Neural-network predictions for known or invented materials

With ML-r2SCAN meta-GGA, we obtain for monoclinic Fe$_{6}$C$_{2}$OSe$_{3}$ (C2/m) a ρ × λ (best axis) of 33 ×10⁻¹⁶ Ω m².
With ML-r2SCAN meta-GGA, we obtain for tetragonal Co$_{2}$CuGa$_{8}$ intermetallic (P4/mmm) a ρ × λ (best axis) of 12 ×10⁻¹⁶ Ω m².